Estimates, from a fitted model

Columns: ML-estimated thermal conductivity [W m⁻¹ K⁻¹]; ML-estimated enthalpy of formation [eV/atom]
K3CoBr5 | 0.89 -1.60
Ca3O9W2 | 2.33 -2.88
AlCr2HO8 | 3.85 -1.92
AlHO6Sn2 | 8.0 -2.18
Cd2Ge | 12.1 0.01
Ni5Si4 | 18.3 -0.48
Be0.13Zn0.87Se | 4.78 -0.88
IrO8W2 (C2/m) | 5.3 -1.72
La0.5Tm0.5As (Fm-3m) | 2.36 -1.62
Ag2AlInTe4 | 0.97 -0.37
CsGd(MoSe4)2 | 0.98 -0.88
NaFe0.8Cu0.2As | 3.68 -0.39
CdS3Sr2 | 1.63 -1.85
EuSe3 | 2.49 -1.23
Hf3I15Pr | 0.457 -1.12
HgRb2Te2 | 0.57 -0.83
BrH3Sr2 | 2.59 -1.11
BaIn2S6Sn | 0.84 -1.06
Zr0.81Ti0.19CoSb | 11.5 -0.76
CsO2Sc | 2.36 -2.98
Cu3NbS3.7Se0.3 | 3.19 -0.70
IO4Sc2Tb | 3.37 -3.51
MnCO2.5N0.5 (R-3c) | 3.15 -1.55
As12Co4Na | 4.21 -0.27
K1.6Rb0.4CoAs2 | 1.40 -0.48
Rh3Sb4Zr3 | 4.57 -0.92
LuBr3 (lutetium tribromide) | 1.48 -2.12
Ag3Se4V | 0.75 -0.34
YbMg2As2 | 3.57 -1.07
Nd2Si2S7 | 1.00 -1.59
OPrSbSe2 (P4/nmm) | 1.49 -1.73
Ga2Mg3O12Si3 | 3.99 -2.97